{"compound": "triclinic Al3Sc5", "space_group": "P-1, no. 2", "method": "ML-r²SCAN", "reflectance (450 nm) [%]": 48.3}
{"compound": "orthorhombic Pd10Pr4Y21", "space_group": "Pmm2, no. 25", "method": "ML-r²SCAN", "interband ε2 (0.75 eV)": 42.3}
{"compound": "Sr6La4Y2O15", "space_group": "C2/c", "method": "ML-r²SCAN+U", "isochoric specific heat at 298 K [J/(g K)]": 0.392}
{"compound": "trigonal Ca2S3Sr", "space_group": "P-3m1, no. 164", "method": "ML-r²SCAN+rVV10", "Young's modulus [GPa]": 99}